# A fitted model's guesses (not simulated directly)

| Compound | Method | Remark | Unrelaxed work of separation [J/m²] |
|---|---|---|---|
| BaMo/a-HfSiO4 gate stack | ML-r2SCAN | a learned potential made the glass | 2.28 |